Estimates, from a fitted model

Columns: ML-estimated elastic stiffness constant C12 [GPa]; ML-estimated hardness [GPa]; ML-estimated bulk modulus [GPa]
GeO3 is 20 5.4 35
P6$_3$/m La$_3$PTeO$_6$Se$_3$ is 41 3.87 62
SrMg(SiO3)2 is 67 7.6 100
Fe0.32Ni0.68 is 140 1.45 180
Nb$_{0.48}$Mo$_{0.52}$ is 140 3.80 220
AlIr$_2$ is 200 8.5 280
Fm$\bar{3}$m Fe$_{0.27}$Ni$_{0.73}$ is 150 1.51 180